crystal; method; remark; work per unit area to separate the interface into two free surfaces [J/m2]
Im-3m Ta(110) on Pnnm MnP2(001); ML-r²SCAN+rVV10; this method failed a lab check; 4.41
film of cubic CaTe (100) on tetragonal Ba2ZnN2 (001); ML-r²SCAN+rVV10; this method failed a lab check; 0.71
film of hexagonal YSi2 (10-11) on monoclinic CoAl (001), lattice match 2; ML-r²SCAN+rVV10; this method failed a lab check; 3.23
F-43m AlP(110) on R3c BiAlO3(11-20); ML-r²SCAN+rVV10; this method failed a lab check; 2.24
P4/mmm Ba2Nb5O9(001) on Pnma Sb2S3(100), fit 2; ML-r²SCAN+rVV10; this method failed a lab check; 0.82
film of cubic BN (110) on BaZn2As2 (10-11) [P-3m1]; ML-r²SCAN+rVV10; this method failed a lab check; 0.46
Pmc21 InGaN2(100) [wurtzite (11-20)] on R-3m YOF(01-12), fit 2; ML-r²SCAN+rVV10; this method failed a lab check; 1.20
film of hexagonal Dy (10-10) on orthorhombic LaOS (201); ML-r²SCAN+rVV10; this method failed a lab check; 2.88
film of orthorhombic Bi2S3 (100) on tetragonal PbClF (001); ML-r²SCAN+rVV10; this method failed a lab check; 0.28
film of tetragonal YSi2 (001) on monoclinic BiO2 (100); ML-r²SCAN+rVV10; this method failed a lab check; 3.11
film of cubic CoSb3 (110) on cubic PbSe (110); ML-r²SCAN+rVV10; this method failed a lab check; 1.08
film of monoclinic HfTe3 (001) on cubic Cs2GeF6 (111); ML-r²SCAN+rVV10; this method failed a lab check; 0.20
film of cubic BAs (110) on hexagonal InN (11-20), lattice match 3; ML-r²SCAN+rVV10; this method failed a lab check; 1.73
Fm-3m K2SiF6(110) on Fddd TiSi2(001); ML-r²SCAN+rVV10; this method failed a lab check; 0.43
film of trigonal CaCd2Sb2 (0001) on rhombohedral RbTbSe2 (0001); ML-r²SCAN+rVV10; this method failed a lab check; 0.28
film of tetragonal MnPt (001) on orthorhombic CaSc2O4 (001); ML-r²SCAN+rVV10; this method failed a lab check; 1.66
film of cubic Li (100) on cubic Cu (100); ML-r²SCAN+rVV10; this method failed a lab check; 2.00
film of cubic C (110) on tetragonal Sr2TiO4 (001); ML-r²SCAN+rVV10; this method failed a lab check; 0.63
film of cubic ScS (100) on rhombohedral PtCoO2 (01-12); ML-r²SCAN+rVV10; this method failed a lab check; 2.15
film of cubic YP (100) on tetragonal CoPt (001); ML-r²SCAN+rVV10; this method failed a lab check; 2.65
film of cubic VN (100) on tetragonal Dy2O2Te (103); ML-r²SCAN+rVV10; this method failed a lab check; 1.14
film of cubic TaC (100) on trigonal CaZn2As2 (0001); ML-r²SCAN+rVV10; this method failed a lab check; 1.04
film of trigonal ZrS2 (0001) on orthorhombic CdP2 (010); ML-r²SCAN+rVV10; this method failed a lab check; 0.37
film of cubic NiAl (110) on cubic Bi2Ir2O7 (111); ML-r²SCAN+rVV10; this method failed a lab check; 2.60
film of cubic Rh (100) on cubic TiPtGe (100); ML-r²SCAN+rVV10; this method failed a lab check; 4.39
film of orthorhombic Ir2Si (001) on hexagonal AlN (10-10); ML-r²SCAN+rVV10; this method failed a lab check; 2.63
film of tetragonal PdHg (111) on tetragonal MnF2 (101); ML-r²SCAN+rVV10; this method failed a lab check; 0.70
P6/mmm YCo5(0001) on P3121 Se(10-10); ML-r²SCAN+rVV10; this method failed a lab check; 3.44
film of cubic SrPd2 (100) on rhombohedral YOF (0001); ML-r²SCAN+rVV10; this method failed a lab check; 0.58
film of orthorhombic Ag3Sn (001) on tetragonal CaCrO4 (100); ML-r²SCAN+rVV10; this method failed a lab check; 0.56
film of cubic SrF2 (110) on hexagonal Co (0001); ML-r²SCAN+rVV10; this method failed a lab check; 0.74
film of cubic SrTe (100) on hexagonal Nb2AlC (0001); ML-r²SCAN+rVV10; this method failed a lab check; 1.66